Estimated by a model fitted to DFT

Calculations on the nearest-neighbour configuration of substitutional Mg on the C site and substitutional B on the C site in 4H-SiC with ML-HSE06 yield a binding energy (positive if they attract) (between neutral defects) of 1.52 eV.

Calculations on a W_Zr substitution beside Mg at a Zr site in monoclinic ZrO2 with estimated HSE06 (remark: shallow levels aren't counted) yield an energy of the +2/0 transition above the valence band top of 0.98 eV.

Calculations on interstitial Ga and one Ga atom in an interstitial position on neighbouring sites in wurtzite GaN with ML-HSE06 yield a fixed-charge binding energy for Ga_i(+1) + Ga_i(+1) + 2 e⁻ → Ga_i–Ga_i(0) of 1.37 eV.

With ML-predicted HSE06, we obtain for a vacancy of O next to interstitial C in α-quartz SiO2 (remark: shallow levels aren't counted) a location of ε(0/-1) above the valence band edge of 5.53 eV.

Calculations on a nearest-neighbor pair of a W_Hf substitution and Na in place of one Hf atom in monoclinic HfO2 with ML-HSE06 (remark: shallow levels aren't counted) yield a transition level above valence band (+1/-1) of 1.13 eV.